Estimates from a network trained on simulations for possibly hypothetical materials (not calculations):

When IrO$_4$Ta (Cmmm) is calculated with ML-DFT-r2SCAN, the heat of formation is -2.02 eV atom⁻¹.